{"formula": "La3InTe", "sg": "Pm-3m", "case": "(211) slab", "xc": "ML-r²SCAN", "work function [eV]": 2.79}
{"formula": "Cd3Te2S", "sg": "Cc", "case": "Te on Cd's site", "xc": "ML-r2SCAN+rVV10 with HSE06 band edges", "remark": "further charges may be stable", "transition level above valence band (+1/0) [eV]": 0.61}
{"formula": "bilayer CrSeBr", "xc": "ML-r2SCAN+rVV10", "remark": "this method failed a lab check", "work of separation [J/m²]": 0.242}
{"formula": "amorphous In0.28Sb0.25Se0.47", "xc": "ML-r2SCAN+rVV10", "remark": "a learned potential made the glass", "formation energy [eV/atom]": -0.32}
{"formula": "Ti7Mn6Fe2", "sg": "P2/m", "case": "(10-1) slab", "xc": "ML-r²SCAN", "surface energy [J/m²]": 1.97}
{"formula": "Cu2ZrGa", "sg": "Fm-3m", "case": "Cu migration by the interstitial mechanism, path: the easiest", "xc": "ML-r2SCAN on a learned potential's paths", "migration barrier [eV]": 0.03}
{"formula": "Ti3MgIr2", "sg": "Cmmm", "case": "(151) slab", "xc": "ML-r²SCAN", "work function [eV]": 3.91}
{"formula": "interface of AlxGa1−xSb (x = 0.75) with InAs1−xSbx (x = 0.1875) (substrate: GaSb(001))", "xc": "ML-HSE06+SOC", "remark": "this method failed a lab check", "electron barrier from the first layer into the second [eV]": -1.36}
{"formula": "DyLuTi2O7", "sg": "P21", "xc": "ML-r2SCAN+U", "shear modulus [GPa]": 89}
{"formula": "AgNb0.75Sb0.25O3/SrHfO3 on SrTiO3(001)", "xc": "an ML model of a dielectric-dependent hybrid+SOC", "remark": "this method failed a lab check", "electron barrier from the first layer into the second [eV]": 2.92}
{"formula": "Cs2Ag2US4", "sg": "I-4m2", "case": "temperature: 300 K", "xc": "ML-r²SCAN", "isotopically pure lattice thermal conductivity [W/(m K)]": 0.87}
{"formula": "Sn4SbSeS2", "sg": "P2/m", "xc": "ML-HSEsol", "energy of formation [eV per atom]": -0.27}